| formula | symmetry | case | method | result |
|---|---|---|---|---|
| Pm-3m KMgF3(110) on Immm CsO(010), fit 4 | - | - | ML-r2SCAN+rVV10 | interfacial dipole 1.1 eV |
| SrZnFe(PO4)2 | P-1 | - | ML-r2SCAN | vibrational free energy at 50 K 83 meV atom⁻¹ |
| Al8 Gd1 Pd4 | I4/mmm, #139 | - | ML-r2SCAN | single-crystal elastic constant C66 70 GPa |
| (10-12) C1 F2 O3 Sr1 Zn1 surface | P63/m, #176 | from the bulk band edges | ML-HSE06 | electron affinity (EA) 1.7 eV |
| Cu2ZrSi | Cmcm | - | ML-r2SCAN | Fermi velocity vF (rms) 4.4 ×10⁵ m/s |
| Cu10 Sr1 Y1 | Pmmm, #47 | - | ML-r2SCAN | color coordinate L* 82 |
| ScFeCoP2 | P6/mmm | - | ML-r2SCAN | imaginary part of the dielectric function at 633 nm 16 |
| Au2 Cd1 Si1 Te4 | Pc, #7 | - | ML-r2SCAN | volumetric mass density 7.0 g/cm^3 |